{"formula": "monolayer WSSe (Se side down)/VN(100) interface", "xc": "ML-r2SCAN+rVV10 with HSE06 band edges", "remark": "this method failed a lab check", "electron barrier [eV]": 0.6}
{"formula": "Pt(111)/CaTiO3(100) stack", "xc": "ML-r2SCAN+rVV10 with HSE06 band edges", "electron barrier [eV]": 0.7}
{"formula": "CeO2(111) on Lu2Si2O7(110)", "xc": "ML-r2SCAN+rVV10", "remark": "this method failed a lab check", "work of separation [J/m²]": 1.7}
{"formula": "Zn2Si2SbAs3", "sg": "C2", "case": "Al on Zn's site, in the growth that favours it most", "xc": "ML-r2SCAN with HSE06 band edges", "remark": "further charges may be stable", "formation energy with Fermi level in mid gap [eV]": 0.7}
{"formula": "NaCr3S5(001)", "sg": "C2/m, #12", "xc": "ML-DFT-r2SCAN", "ionization energy [eV]": 3.3}
{"formula": "BaHgCr2O8", "sg": "I-42m, #121", "xc": "ML-DFT-r2SCAN", "bulk modulus [GPa]": 56}
{"formula": "a-Nb0.74Si0.14La0.12O2.31", "xc": "ML-r2SCAN with HSE06's shift", "remark": "a learned potential made the glass; this method failed a lab check", "estimated Tauc gap [eV]": 4.3}
{"formula": "Sr3Ag4Zn4", "sg": "Immm", "case": "(114) surface", "xc": "ML-DFT-r2SCAN", "work function [eV]": 3.2}
{"formula": "Ba2CeFe2O6", "sg": "R-3m", "case": "(0001) surface", "xc": "an ML model of the study of adsorption in HSE06 (starting from r2SCAN's structures)", "adsorption energy of H by HSE06 [eV]": -0.5}
{"formula": "Al0.1875Ga0.8125As/GaAs0.1875P0.4375Sb0.375 on Si0.25Ge0.75(110)", "xc": "ML-HSE06 with spin–orbit coupling", "remark": "this method failed a lab check", "electron barrier from the first layer into the second [eV]": 0.0}
{"formula": "RaTiN2", "sg": "P4/nmm, #129", "case": "substitutional S on the N site (SN)", "xc": "ML-DFT-HSE06", "remark": "further charges may be stable", "transition level above valence band (+1/0) [eV]": 1.8}
{"formula": "LaIn10Zn2", "sg": "Fmmm, #69", "xc": "ML-DFT-r2SCAN", "plasma frequency [eV]": 5.5}
{"formula": "Ca6Bi2AsP", "sg": "P2_1/c, #14", "case": "substitutional Ge on the P site (GeP)", "xc": "ML-r2SCAN+rVV10 with HSE06 band edges", "remark": "further charges may be stable", "transition level above valence band (0/-1) [eV]": 0.6}
{"formula": "Pmmn CuTe(001) on Pm-3m LaPd3(110)", "xc": "ML-r2SCAN+rVV10", "remark": "this method failed a lab check", "work of separation [J/m²]": 1.5}
{"formula": "a-ErYO3/In2AsP insulator-semiconductor interface", "xc": "ML-r2SCAN with hybrid band edges", "remark": "a learned potential made the glass; this method failed a lab check; 4f levels left out", "electron barrier [eV]": 2.7}
{"formula": "CaTaCr", "sg": "Imma, #74", "case": "Cr interstitial migration, path: the easiest", "xc": "ML-r2SCAN on a learned potential's paths", "migration barrier [eV]": 0.5}